Output of a DFT surrogate (not simulated directly):

## amorphous Hf72P28 oxide
ML-DFT-r2SCAN results
remark: a learned potential made the glass
static dielectric constant: 12.6

## amorphous Ir70B21Ti9 oxide
ML-DFT-r2SCAN results
remark: a learned potential made the glass
static dielectric constant: 13.0